Surrogate-model predictions for real and hypothetical materials

When Ba1 La1 Nb1 O5 (P21/c) is calculated with ML-r2SCAN (remark: without LO-TO splitting), the maximum zone-center phonon frequency (no LO-TO splitting) is 817 cm⁻¹.
We ran ML-r2SCAN with HSE06 band edges on Ti3Pt5 on diamond(001) (remark: this method failed a lab check) and found that its Schottky barrier height for electrons is 4.04 eV.
We ran ML-r2SCAN+rVV10 with HSE06 band edges on Pd (001) deposited on Sb2O3 (100) and found that its Schottky barrier height for electrons is 1.63 eV.
When Hf2 Mg1 N4 Ti1 (P63mc) is calculated with ML-r2SCAN, the formation energy is -1.74 eV per atom.
We ran ML-r2SCAN on Cr2Fe6NiB4 (P-3m1) and found that its formation energy is -0.14 eV per atom.
When Os3Sn on an a-Al2O3 substrate, with 7 O/nm² at the interface is calculated with ML-r2SCAN (remark: a learned potential made the glass), the work of adhesion Wad for rigid separation is 1.60 J/m^2.
We ran ML-r2SCAN+rVV10 on amorphous Al19C11Mn70 (2.234 g/cc) (remark: a learned potential made the glass) and found that its modulus of elasticity is 134 GPa.
When the (-111) surface of ordered Na0.75Li0.25CO2 (P1) is calculated with ML-r2SCAN, the surface formation energy is 0.33 J/m^2.
When Br3 I6 Na2 Sm1 Zr1 (P-31m) is calculated with ML-r2SCAN+rVV10, the hole mass is 1.28 m₀.
We ran ML-r2SCAN+rVV10 on amorphous Zr51Ti43Ba6 oxide (remark: a learned potential made the glass) and found that its modulus of elasticity is 121 GPa.
We ran ML-r2SCAN on La1 Ru1 Se6 Sr2 (C2/m) and found that its electron band mass is 0.89 m₀.
When B12 Cl1 Si2 (Pnma) is calculated with ML-r2SCAN, the K0 is 140 GPa.